# Machine-learning estimates for possibly hypothetical materials

antifluorite Li₂O (111)/cubic GaAs (111)B interface / ML-r2SCAN+rVV10 with HSE06 band edges / conduction offset (film less substrate) 2.8 eV
Mn₅Al₂SiB₂ [P4/mbm, No. 127] / ML-r2SCAN / unscreened plasma energy of free electrons 2.8 eV
Na₅H₇S₄O₁₈ [Fddd, No. 70] / ML-r2SCAN shifted to the HSE06 gap / efficiency of an ideal solar cell 0.5 μm thick by direct absorption 0 %
Au₄PtZn₂ [P6₂22, No. 180] / ML-r2SCAN / density 16 g/cm³
ScLi₄P₂ [R-3m, No. 166] / ML-r2SCAN / lowest plasmon 5 eV
Rb₂Li₂La₂Pa₂Te₉ [P3, No. 143] / ML-r2SCAN+rVV10 / formation energy with spin-orbit coupling -1.4 eV/atom
Hf₃MnGa₂Al₃ [P-62m, No. 189] / ML-r2SCAN / reflectance (633 nm) 52 %
Ba₂FeAsO₆ [Fm-3m, No. 225], at 300 K / ML-r2SCAN+U / isochoric heat capacity 2.7 MJ/(m³ K)
LaMg₅Pd₆ [P2/m, No. 10] / ML-r2SCAN / lowest plasmon 11 eV
Pd₉Cu₂Mg [P4/mmm, No. 123] / ML-r2SCAN / width of hyperbolic range 0.00 eV
LaGePb [P-62m] / ML-r2SCAN / interband ε2 (1 eV) 35
La₁₀H₁₄CdGe₈O₂ [P-1, No. 2] / ML-r2SCAN+rVV10 / hole density of states mass 2.0 m_e